Properties predicted by machine learning for materials that may not exist.

Within ML-r2SCAN, Na₂Ba₂SrAl₄F₂₀ (space group No. 14) is found to have a Young's modulus of 77 GPa.

Te₂MgAu (space group No. 26) was studied in ML-r2SCAN, where its Young's modulus equals 25.6 GPa.

Within ML-r2SCAN, La₃MgRu₉Rh₆InAg₄₈ (space group No. 148) is found to have a Young's modulus of 92 GPa.

the cobalt beryllium phosphide Co₃Be₂P₂ (space group No. 166) was studied in ML-r2SCAN, where its Young's modulus equals 246 GPa.